| Compound | Symmetry | Functional | Result |
|---|---|---|---|
| Zr4C2SeS | Pmn2_1, no. 31 | ML-r²SCAN | average linear thermal expansion coefficient at room temperature 7.3 10⁻⁶/K |
| CrTc2 | P6/mmm | ML-r²SCAN | average linear thermal expansion coefficient at room temperature 7.4 10⁻⁶/K |
| MnRh4Al3 | Im-3m | ML-r²SCAN, quasi-harmonic to first order | α_V/3 at room temperature (r2SCAN) 8.5 10⁻⁶/K |
| Sn4SiSe6 | Cc, no. 9 | ML-r²SCAN+rVV10, quasi-harmonic to first order | α_V/3 at room temperature (r2SCAN) 15.0 10⁻⁶/K |